Mg3Ta2O8 in Cmce, #64, Mg/Ta site exchange, charge: 0 by ML-DFT-r2SCAN => energy to exchange two nearby atoms 3.66 eV
ThSiS4 in P21/c, #14, Th/Si site exchange, charge: 0 by ML-DFT-r2SCAN => energy to exchange two nearby atoms 3.41 eV
GaAs (gallium monoarsenide) in F-43m, #216, As/Ga site exchange, charge: 0 by ML-DFT-r2SCAN => energy to exchange two nearby atoms 2.76 eV
chalcopyrite InGaSb2, Ga/In site exchange, charge: 0 by ML-r²SCAN+rVV10 => energy to exchange two nearby atoms 0.04 eV
BiMg2PO6 in P-1, #2, Bi/Mg site exchange, charge: 0 by ML-DFT-r2SCAN => energy to exchange two nearby atoms 1.89 eV
Sr2Zr7O16 in R-3, #148, Sr/Zr site exchange, charge: 0 by ML-DFT-r2SCAN => energy to exchange two nearby atoms 2.30 eV
MgMn2Ga in I4/mmm, #139, Ga/Mg site exchange, charge: 0 by ML-DFT-r2SCAN => energy to exchange two nearby atoms 0.31 eV
Li2Nb3O3 in C2/m, #12, Li/Nb site exchange, charge: 0 by ML-DFT-r2SCAN => energy to exchange two nearby atoms 2.18 eV
Cr5Y2 in Ibam, #72, Y/Cr site exchange, charge: 0 by ML-DFT-r2SCAN => energy to exchange two nearby atoms 1.74 eV
HfV2C2 in R-3m, #166, V/C site exchange, charge: 0 by ML-DFT-r2SCAN => energy to exchange two nearby atoms 7.64 eV
NaLi3O2 in Ia-3, O and Li on each other's sites, charge: 0 by ML-DFT-r2SCAN => energy to exchange two nearby atoms 5.72 eV
C20H16N2O in P-1, #2, N/H site exchange, charge: 0 by ML-DFT-r2SCAN => energy to exchange two nearby atoms 0.31 eV
CaGa2S4 (calcium gallium sulfide) in P21/m, #11, Ga/Ca site exchange, charge: 0 by ML-DFT-r2SCAN => energy to exchange two nearby atoms 2.84 eV
Ti3GeC2 in P63/mmc, Ge and Ti on each other's sites, charge: 0 by ML-DFT-r2SCAN => energy to exchange two nearby atoms 4.88 eV
Sr6HfO8 in Fm-3m, #225, Hf/Sr site exchange, charge: 0 by ML-DFT-r2SCAN => energy to exchange two nearby atoms 2.49 eV
La2S6O21 in P-1, #2, S/O site exchange, charge: 0 by ML-DFT-r2SCAN => energy to exchange two nearby atoms 3.53 eV